| Compound | Space group | Functional | Work function φ [eV] |
|---|---|---|---|
| (102)-oriented Mo2PrSi2C surface | P4/mmm | ML-DFT (r2SCAN) | 4.0 |